{"formula": "P63/mmc Ti2AlC(0001) on P6/mmm LaCu2(10-11)", "xc": "ML-r2SCAN+rVV10", "remark": "this method failed a lab check", "W_sep [J m-2]": 3.06}
{"formula": "Ba₂CO₄", "sg": "P2₁/c, monoclinic", "case": "(100) slab, from the bulk band edges", "xc": "ML-r2SCAN", "ionization energy [eV]": 4.73}
{"formula": "RbNaLaNbO5", "sg": "C2/m", "xc": "ML-r2SCAN", "electronic contribution to the dielectric constant": 3.43}
{"formula": "InCuY", "sg": "P6̄2m, hexagonal", "case": "(101̄0) slab", "xc": "ML-r2SCAN", "vacuum work function [eV]": 3.59}
{"formula": "K4As3PO12", "sg": "P-4m2", "case": "interstitial K", "xc": "ML-DD-RSH-CAM", "remark": "further charges may be stable", "(+1/0) donor level above the valence band [eV]": 7.19}
{"formula": "VCoSi/O-terminated diamond (001) metal-semiconductor junction", "xc": "ML-r2SCAN with HSE06 band edges", "remark": "this method failed a lab check", "Schottky barrier to the conduction band [eV]": 3.21}
{"formula": "SnPd₂Te₃", "sg": "P3̄m1, trigonal", "xc": "ML-r2SCAN", "plasma frequency [eV]": 4.13}
{"formula": "Fm-3m CsF(110) on P-3m1 La2O2S(0001)", "xc": "ML-r2SCAN+rVV10", "remark": "this method failed a lab check", "W_sep [J m-2]": 0.50}
{"formula": "SrSc3Zn6Ir12Pd2", "sg": "Cmcm", "xc": "ML-r2SCAN", "incompressibility [GPa]": 191}
{"formula": "P-4m2 InGaSb2(001) [zincblende (100)] on P63mc ZnO(0001)A", "xc": "ML-r2SCAN+rVV10 with HSE06 band edges", "valence band step from the substrate to the film [eV]": 2.45}
{"formula": "RuNd₂O₂", "sg": "I4/mmm, tetragonal", "case": "(001) slab", "xc": "ML-r2SCAN", "vacuum work function [eV]": 2.76}
{"formula": "non-crystalline La₅₁Ca₁₅Se₃₄ (at.%)", "xc": "ML-r2SCAN+rVV10", "remark": "a learned potential made the glass", "mass density (ρ) [g/cm³]": 5.25}
{"formula": "non-crystalline Si₀.₈₆Mg₀.₀₉Ta₀.₀₅O₁.₃₈₃N₀.₃₆₈", "xc": "ML-r2SCAN", "remark": "a learned potential made the glass", "predicted gap with tail states [eV]": 3.14}
{"formula": "Ca2SbMoO6", "sg": "P21/c", "xc": "ML-r2SCAN+U and HSE06", "static dielectric constant": 14.4}
{"formula": "C₁₀H₄Cl₂N₄S₄", "sg": "P2₁/c, monoclinic", "xc": "ML-r2SCAN+rVV10", "hole effective mass mp* [m_0]": 4.6}
{"formula": "Pd9Pb3Ir8O36", "sg": "R32", "xc": "ML-HSE06", "predicted bandgap [eV]": 0.03}
{"formula": "ordered SrRh₂In₀.₅Ga₁.₅", "sg": "P4̄m2, tetragonal", "xc": "ML-r2SCAN", "shear modulus of elasticity [GPa]": 33.5}
{"formula": "Sn₄Ag₂SrBa₃S₁₃", "sg": "P2₁/m, monoclinic", "case": "(301̄) slab, from the bulk band edges", "xc": "ML-r2SCAN", "ionization energy [eV]": 5.39}
{"formula": "SnMnCuS₄", "sg": "Amm2, orthorhombic", "xc": "ML-r2SCAN", "shear modulus of elasticity [GPa]": 29.6}
{"formula": "ordered V₂Ge₀.₅Si₀.₅C", "sg": "P6̄m2, hexagonal", "xc": "ML-r2SCAN", "incompressibility [GPa]": 206}
{"formula": "C₂H₄N₄S", "sg": "P2₁/c, monoclinic", "xc": "ML-r2SCAN", "remark": "without LO-TO splitting", "highest phonon wavenumber at q = 0 (without LO–TO splitting) [cm⁻¹]": 3433}
{"formula": "Ag₂FeTi", "sg": "R3̄m, rhombohedral", "xc": "ML-r2SCAN", "plasma frequency [eV]": 3.64}
{"formula": "CoAl (110)–CdF₂ (111) (fluorite structure) interface", "xc": "ML-r2SCAN+rVV10 with HSE06 band edges", "Schottky barrier to the conduction band [eV]": 0.22}
{"formula": "ZrB₂/InAs (110) metal-semiconductor junction", "xc": "ML-r2SCAN", "interfacial energy γ [J m-2]": 1.65}